crystal  functional  remark  work of interfacial separation [J/m^2]
orthorhombic SnS(100) deposited on cubic TiN(100)  ML-r²SCAN+rVV10  this method failed a lab check  0.69
hexagonal InN(0001)A deposited on trigonal BaMg2As2(10-11)  ML-r²SCAN+rVV10  this method failed a lab check  1.63
orthorhombic ScAlN2(100) [wurtzite (11-20)] deposited on cubic K2PdCl6(100)  ML-r²SCAN+rVV10  this method failed a lab check  0.53
P63/mmc CuAlO2(10-10) on Fm-3m MnSe(100)  ML-r²SCAN+rVV10  this method failed a lab check  0.65